formula	symmetry	theory	result
AlCr(InO3)2	R-3	ML-r²SCAN+U	hole mass 3.6 m_e
K4Li5Pu2U3O18	P1	ML-r²SCAN+U	hole mass 10.8 m_e
Mg₇Sc₇In₇SnSe₂₃	Cm	ML-HSE06 with spin-orbit coupling where it matters, averaged at 300 K, over all directions	mean hole mass in HSE06 0.51 mₑ
Ra₂Gd₂O₅	Pnma	ML-DFT (r2SCAN)	hole mass 2.36 m_e
H₂₃C₂₀SN₅Cl₂O₅	P1̄	ML-r²SCAN+rVV10	hole mass 11.4 m_e
LaAg5S4	I41/a	ML-r²SCAN+rVV10	hole mass 1.06 m_e
ZnInGeN₃	P6₁	ML-DFT (r2SCAN)	hole mass 1.63 m_e
Ca₄ScTe₂AsS₂	P1̄	ML-r²SCAN+rVV10	hole mass 0.51 m_e
Na₂TbGa₂H₁₁	P2/m	ML-DFT (r2SCAN)	hole mass 1.30 m_e
Ce₃Tl₇Te₃Se₂Br₃₀	P1̄	ML-r²SCAN+rVV10	hole mass 9.2 m_e
CdSnAs₂	I4̄2d	ML-HSE06 with spin-orbit coupling where it matters, averaged at 300 K, over all directions	mean hole mass in HSE06 0.35 mₑ
MgCo5Cr(PO4)6	P1	ML-r²SCAN+U	hole mass 13.8 m_e
Sm₂OSF₂	P6₃/m	ML-DFT (r2SCAN)	hole mass 2.05 m_e
TiTe₃P₄Ir₄	P2₁/c	ML-DFT (r2SCAN)	hole mass 0.48 m_e
SrMo₂O₂(PO₄)₂	C2/c	ML-r²SCAN+U	hole mass 1.22 m_e
Sr₆Ge₂BrNO₁₃	C2/m	ML-DFT (r2SCAN)	hole mass 6.5 m_e
DyTa₃O₉	Pnma	ML-DFT (r2SCAN)	hole mass 2.54 m_e
Ca₃AsBr₂F	P4/mmm	ML-r²SCAN+rVV10	hole mass 0.58 m_e
AlSi₂O₆	C2/c	ML-r²SCAN+U+rVV10	hole mass 6.8 m_e
YbTiSbO₆	P312	ML-DFT (r2SCAN)	hole mass 5.3 m_e
KGd₃O₂NI₃	C2/m	ML-r²SCAN+rVV10	hole mass 2.63 m_e
FrCsK₄Cl₆	P3₂21	ML-r²SCAN+rVV10	hole mass 5.8 m_e
Cu₇BiSe₆	Pna2₁	ML-DFT (r2SCAN)	hole mass 1.33 m_e
ZrI4	P2/c	ML-r²SCAN+rVV10	hole mass 1.69 m_e